# Values estimated by a neural network for real and hypothetical materials (not first-principles results)

[ML-r²SCAN+rVV10 with HSE06 band edges] monolayer α-In2Se3 (octahedral indium down) contacted by tantalum diselenide (remark: this method failed a lab check): Ec − EF at the interface = 0.25 eV
[ML-r²SCAN+rVV10 with HSE06 band edges] monolayer phosphorene on As(01-12) (remark: this method failed a lab check): Ec − EF at the interface = 0.61 eV
[ML-r²SCAN+rVV10 with HSE06 band edges] monolayer PbI2 on graphite (remark: this method failed a lab check): Ec − EF at the interface = 0.23 eV
[ML-r²SCAN+rVV10 with HSE06 band edges] monolayer bismuth oxyiodide contacted by ruthenium aluminide (110) (remark: this method failed a lab check): Ec − EF at the interface = -0.47 eV
[ML-r²SCAN+rVV10 with HSE06 band edges] monolayer PdS2 on As(0001) (remark: this method failed a lab check): Ec − EF at the interface = 0.55 eV
[ML-r²SCAN+rVV10 with HSE06 band edges] monolayer PdSe2 on Td-WTe2 (remark: this method failed a lab check): Ec − EF at the interface = 1.09 eV
[ML-r²SCAN+rVV10 with HSE06 band edges] monolayer MoSSe (S side down) contacted by lead (100) (remark: this method failed a lab check): Ec − EF at the interface = 0.27 eV
[ML-r²SCAN+rVV10 with HSE06 band edges] monolayer platinum ditelluride contacted by rhodium ditelluride (remark: this method failed a lab check): Ec − EF at the interface = 0.74 eV